Approximate values from a learned model for materials that may not exist (not calculations):

With ML-r2SCAN, we obtain for Sc3RhBi2NbGe2 in Amm2 an imaginary part of the interband dielectric function at 0.75 eV of 27.2.
With ML-r2SCAN, we obtain for cerium titanium copper selenide (Ce₂Ti₈Cu₄Se₁₇) in I4̄2d an imaginary part of the interband dielectric function at 0.75 eV of 11.8.
With ML-r2SCAN, we obtain for OsTe2 in Pa-3 an imaginary part of the interband dielectric function at 0.75 eV of 0.500.
Calculations on Co₄O₂BGa in R3̄m with ML-r2SCAN yield an imaginary part of the interband dielectric function at 0.75 eV of 29.8.